Machine-learning estimates, not calculations

[ML-r2SCAN+rVV10] Cs2S3 (010) on top of IrP3 (100): work per unit area to separate the interface into two free surfaces = 0.75 J/m²
[ML-r2SCAN+rVV10] CuAl2 (101) on top of SrSn (001): work per unit area to separate the interface into two free surfaces = 1.39 J/m²